Predictions of a model fitted to DFT for known or invented materials (not first-principles results).

ML-DFT-HSE06 gives Ca2MnAlS5 (Cmc2_1, no. 36) an estimated direct band gap of 0.97 eV.

ML-DFT-r2SCAN predicts that Na2CeF6 (Immm, no. 71) has an estimated direct band gap of 2.98 eV.

ML-DFT-r2SCAN predicts that BaAl<sub>2</sub>GeS<sub>6</sub> (C2/c) has an estimated direct band gap of 2.67 eV.

ML-r²SCAN+U predicts that Ce2Te3MoBr2O13 (P-1) has an estimated direct band gap of 0.88 eV.

ML-DFT-r2SCAN predicts that Sm<sub>2</sub>YTa<sub>3</sub>O<sub>12</sub> (P1) (remark: 4f levels left out) has an estimated direct band gap of 4.27 eV.

ML-r²SCAN+rVV10 predicts that C<sub>11</sub>H<sub>12</sub>Cl<sub>6</sub> (P-1) has an estimated direct band gap of 4.21 eV.

ML-DFT-r2SCAN predicts that La<sub>2</sub>CuF<sub>11</sub> (Ibam) has an estimated direct band gap of 0.89 eV.

ML-DFT-r2SCAN gives AgRhS<sub>2</sub> (C2) an estimated direct band gap of 0.83 eV.

ML-DFT-HSE06 gives CaZn2O3 (P-1) an estimated direct band gap of 3.38 eV.

ML-DFT-HSE06 gives C<sub>2</sub>H<sub>8</sub>O<sub>6</sub>NiS<sub>2</sub> (P2<sub>1</sub>/c) an estimated direct band gap of 4.99 eV.

ML-DFT-HSE06 gives gadolinium molybdate (Gd<sub>2</sub>Mo<sub>3</sub>O<sub>12</sub>) (Ia-3d) an estimated direct band gap of 5.29 eV.

ML-GW (G0W0@r²SCAN) gives ScSbSe<sub>3</sub> (R3m) an estimated direct band gap of 1.41 eV.

ML-r²SCAN+U+rVV10 predicts that BeB<sub>2</sub>O<sub>4</sub> (P1) has an estimated direct band gap of 8.05 eV.

ML-DFT-HSE06 predicts that C12H10Li2Ta4O10 (P21/m) has an estimated direct band gap of 3.53 eV.

ML-DFT-HSE06 predicts that K<sub>2</sub>YPuRhS<sub>6</sub> (Amm2) has an estimated direct band gap of 1.47 eV.

ML-DFT-HSE06 gives SrMg<sub>2</sub>P<sub>2</sub> (I4/mmm) an estimated direct band gap of 1.96 eV.